Machine-learning estimates, not calculations

compound, space group, system, theory, result
HfO2, P21/c, "interstitial Pd diffusion, monoclinic, charge 0", ML-predicted r2SCAN, migration barrier 2.37 eV
α-Al2O3, -, nearest-neighbour configuration of La on the Al sublattice and the Ga_Al substitutional defect, ML-predicted HSE06, binding energy (positive if they attract) (Ga_Al(0) + La_Al(+2) → Ga_Al–La_Al(+2)) 0.18 eV